Machine-learning estimates, not calculations

Calculations on the first-neighbour pair formed by Be at an interstitial site and a single H interstitial in germanium with ML-HSE06 yield a binding energy with the Fermi level at mid-gap of 1.73 eV.

With ML-predicted HSE06, we obtain for Ag at a site normally held by Si adjacent to the Zr-on-Si substitution in α-quartz SiO2 a binding energy (Fermi level at the valence band's top) of 0.69 eV.

With surrogate HSE06, we obtain for a complex of Sc substituting for B and Si on the B site in h-BN (P63/mmc) a binding energy (positive if they attract) (Sc_B(0) + Si_B(-1) → Sc_B–Si_B(-1)) of 1.1 eV.

With surrogate HSE06, we obtain for the Mn_Si-Be_i pair in diamond cubic Si (Fd-3m) a binding energy (positive if they attract) (Mn_Si(-1) + Be_i(0) → Mn_Si–Be_i(-1)) of 0.83 eV.

Calculations on titanium replacing a hafnium atom paired with a hydrogen atom at an interstitial site in m-HfO2 with ML-predicted HSE06 yield a binding energy (Fermi level at the conduction band's bottom) of -0.36 eV.

With ML-estimated HSE06, we obtain for the +2 state of interstitial Si atoms in Ga2O3 (β-phase) a migration energy of 1.06 eV.

Calculations on Zr migration by the interstitial mechanism in GaN (P63mc) (wurtzite, charge +2) with ML-estimated HSE06 yield a rate-limiting migration barrier of 1.69 eV.

Calculations on a Si atom occupying a Hf site beside a P_Hf substitution in Hf0.5Zr0.5O2 in hafnia's polar orthorhombic form, with Hf and Zr in alternate (001) planes with ML-estimated HSE06 (remark: shallow levels aren't counted) yield a +2/+1 level, VBM-referenced of 0.84 eV.

Calculations on the F-on-C substitution immediately neighbouring the Te-on-Si substitution in 4H-SiC (P63mc) with surrogate HSE06 (remark: shallow levels aren't counted) yield a ε(+1/0) referenced to the valence band edge of 2.5 eV.

With surrogate HSE06, we obtain for In on Ca's site next to interstitial N in alpha-CaF2 a binding energy for all-neutral constituents of 4.4 eV.

With surrogate HSE06, we obtain for the nearest-neighbour configuration of Sr at a site normally held by Si and one Na atom in an interstitial position in β-Si3N4 a binding energy (attraction positive) for Sr_Si(-2) + Na_i(+1) → Sr_Si–Na_i(-1) of 1.77 eV.

Calculations on Ti_int, q = +4 in SnO (P4/nmm) (tetragonal) with ML-HSE06 yield a migration barrier of 1.11 eV.

Calculations on the interstitial K atom in charge state +1 in SnO2 (rutile) with ML-predicted r2SCAN yield a long-range migration barrier of 0.5 eV.

Calculations on interstitially diffusing Si carrying total charge +4 in LaAlO3 (R-3c) (rhombohedral) with ML-predicted r2SCAN yield a migration barrier of 2.22 eV.

Calculations on the K interstitial as a nearest neighbour of Mn at a site normally held by Zn in InGaZnO4 (P2/m) (an ordered alloy) with ML-HSE06 yield a binding energy in the neutral charge state of 0.06 eV.

With surrogate r2SCAN, we obtain for Na_int [+1] in ZrO2 (P42/nmc) (tetragonal) an energy barrier for diffusion (excluding formation) of 1.51 eV.

Calculations on a W_Ge substitution beside strontium on the germanium site in quartz-type GeO2 with ML-predicted HSE06 yield a binding energy (positive if they attract) (Fermi level at the conduction band's bottom) of 0.51 eV.

With ML-HSE06, we obtain for one C atom in place of a host O atom in the first coordination shell of F at an interstitial site in rock-salt MgO (remark: shallow levels aren't counted) a E(+5/+3) − E_VBM of 1.01 eV.

With surrogate HSE06, we obtain for the nearest-neighbour pair of one Ga atom in place of a host Al atom and a single Ni interstitial in B3 AlAs (remark: shallow levels aren't counted) a thermodynamic +2/+1 level above the valence band of 0.22 eV.

With surrogate HSE06, we obtain for the nearest-neighbour pair of one Si atom in place of a host Ga atom and Fe at a site normally held by Ga in zinc-blende GaP (F-43m) a pair binding energy for a Fermi level at mid-gap of 0.43 eV.

With estimated HSE06, we obtain for a nearest-neighbor pair of Te in place of one O atom and Ga at an In site in bixbyite In2O3 (remark: shallow levels aren't counted) a +4/+2 thermodynamic level (from VBM) of 0.89 eV.

Calculations on Te in place of one O atom beside Ag at a Zn site in wurtzite ZnO (P63mc) with ML-HSE06 yield a defect-pair binding energy for Ag_Zn(-1) + Te_O(0) → Ag_Zn–Te_O(-1) of 0.33 eV.

With estimated r2SCAN, we obtain for La in interstitial configuration in the +3 charge state in SiGe, ordered as zinc blende (the real alloy is random) a migration enthalpy of 1.4 eV.

Calculations on Ga in place of one Ti atom next to an extra, interstitial Fe atom in rutile TiO2 (P42/mnm) with ML-predicted HSE06 (remark: shallow levels aren't counted) yield a position of the 0/-1 level above the VBM of 3.22 eV.

With ML-HSE06, we obtain for substitutional Fe on the Al sublattice next to an Al vacancy in wurtzite AlN a binding energy (positive if they attract) (Fe_Al(0) + v_Al(+1) → Fe_Al–v_Al(+1)) of 0.19 eV.

With ML-estimated HSE06, we obtain for a complex of substitutional As on the O sublattice and a Mn interstitial in bixbyite Sc2O3 a fixed-charge binding energy (q = +2) of 1.29 eV.

Calculations on Ag at a site normally held by Cu directly beside Zn on the Cu sublattice in Cu2O (Pn-3m) with estimated HSE06 yield an energy released by the reaction Ag_Cu(0) + Zn_Cu(+1) → Ag_Cu–Zn_Cu(+1) of 0.18 eV.

With estimated HSE06, we obtain for interstitial Li and B on the Al sublattice on neighbouring sites in sapphire (Al2O3) a binding energy of the pair in charge state +2 of 0.24 eV.

Calculations on diffusing N interstitials carrying total charge -3 in SrTiO3 (I4/mcm) (tetragonal) with ML-estimated r2SCAN yield a migration barrier of 1.64 eV.

With ML-HSE06, we obtain for the N-on-O substitution next to the Ag-on-La substitution in A-La2O3 (remark: shallow levels aren't counted) a position of the +2/+1 level above the VBM of 2.1 eV.

With estimated HSE06, we obtain for the 1NN complex of interstitial Ni with Re on the Ga sublattice in zinc-blende GaAs (F-43m) an energy lowering upon pairing, Re_Ga(0) + Ni_i(0) → Re_Ga–Ni_i(0) of 0.35 eV.